Surrogate-model predictions

Zr (10-11) [P63/mmc] grown on Ti2AlC (0001) [P63/mmc]
functional: estimated r²SCAN+rVV10
work of separation: 3.8 J m-2

HfSe2 (0001) [P-3m1] grown on Rb2Se (111) [Fm-3m]
functional: estimated r²SCAN+rVV10
work of separation: 0.2 J m-2

TiN (001)/NiSi (210) (MnP structure) stack
functional: estimated r²SCAN+rVV10
remark: this method has passed no lab check, and failed one on pairs that react
work of separation: 1.9 J m-2

HgIn (01-12) [R-3m] grown on Pd5B2 (100) [C2/c]
functional: estimated r²SCAN+rVV10
work of separation: 2.6 J m-2